# A fitted model's guesses for known or invented materials

Within ML-r²SCAN, InSbSrZn2 (space group C2/m) is found to have an average interband ε₂ between 800 and 2500 nm of 22.2.
Within ML-r²SCAN, Ca6RhYZn10Zr4 (space group P4mm) is found to have an average interband ε₂ between 800 and 2500 nm of 34.8.
Mg2Ni (space group C2/c) was studied in ML-r²SCAN, where its average interband ε₂ between 800 and 2500 nm equals 32.6.
Within ML-r²SCAN, Ce3ZrPt4 (space group Pmmm) is found to have an average interband ε₂ between 800 and 2500 nm of 32.8.